Source of all values: a machine-learned model estimating the named method's output, not calculations or measurements. Some random noise has been added.

With surrogate HSE06, the binding energy (positive if they attract) (between neutral defects) for the arsenic–molybdenum complex (As_In–Mo_In) in cubic indium oxide is 0.4 eV.
Question: For the Sc–Ta complex (Sc(Ge)–Ta(Ge)) in zinc blende Si0.5Ge0.5 (F-43m, chemically ordered alloy), what is the pairing energy for neutral defects (positive = bound) in surrogate HSE06? Answer: 1.3 eV.
The short answer is that the surrogate HSE06 pair binding energy (neutral defects, energy cost of separating the pair) for Pt on Ge's site next to interstitial Ru in zinc-blende SiGe (F-43m, an ordered alloy) is 1.5 eV.
Method: surrogate HSE06; property: binding energy of the complex (neutral defects, positive means attraction); structure: Ag on W's site next to S on Se's site in 2H-WSe2 (P63/mmc); value: 0.2 eV.
For the Ba(110)-on-TiN(110) interface carrying 1/2 ML of C (remark: not checked against measurements), the impurity-modified work of separation expected from surrogate r²SCAN is 2.04 J/m².
For a system consisting of Mg on Ge's site next to interstitial Au in diamond-cubic Ge (Fd-3m), the surrogate HSE06 pairing energy for neutral pair from neutral constituents (energy released on pairing) is about 2.2 eV.
At the surrogate r²SCAN level, the relaxed separation work for a layer of TiN(001) on a substrate of tetragonal zirconia-type HfO$_{2}$(101) with 11.1 Mg atoms per square nanometre sandwiched between them (remark: not checked against measurements) is about 0.55 J/m².
